Machine-learning estimates, not calculations

* tetragonal CuInS2 (110)/tetragonal AgAuF4 (110): surrogate r²SCAN+rVV10 work of separation 0.86 J/m²
* cubic Cu (110)/cubic CoO (100): surrogate r²SCAN+rVV10 (remark: this method failed a lab check: work of separation) work of separation 1.37 J/m²
* tetragonal MoSi2 (001)/orthorhombic ZnSb (001): surrogate r²SCAN+rVV10 (remark: this method failed a lab check: work of separation) work of separation 1.3 J/m²
* Fm-3m CaF2(110) on I-42d ZnGeP2(110): surrogate r²SCAN+rVV10 work of separation 0.75 J/m²
* cubic ScPt3 (100)/orthorhombic BaZnOS (010): surrogate r²SCAN+rVV10 (remark: this method failed a lab check: work of separation) work of separation 1.42 J/m²
* P63/mmc Os(10-11) on I41md NbAs(103): surrogate r²SCAN+rVV10 work of separation 3.85 J/m²
* orthorhombic TiGe2 (001)/tetragonal Cu2CdGeTe4 (001): surrogate r²SCAN+rVV10 (remark: this method failed a lab check: work of separation) work of separation 1.2 J/m²
* tetragonal TaNi2 (110)/trigonal Mg3Sb2 (0001): surrogate r²SCAN+rVV10 (remark: this method failed a lab check: work of separation) work of separation 2.14 J/m²
* cubic Co (111)/trigonal La2O3 (0001): surrogate r²SCAN+rVV10 (remark: this method failed a lab check: work of separation) work of separation 1.26 J/m²
* monoclinic Ir4Si5 (001)/orthorhombic Mg2PN3 (100): surrogate r²SCAN+rVV10 (remark: this method failed a lab check: work of separation) work of separation 1.88 J/m²
* monoclinic TaSb2 (001)/monoclinic Pt6Si5 (001): surrogate r²SCAN+rVV10 work of separation 3.13 J/m²
* P63/mmc Ru(0001) on C2/m Ni3Sn4(001): surrogate r²SCAN+rVV10 work of separation 3.45 J/m²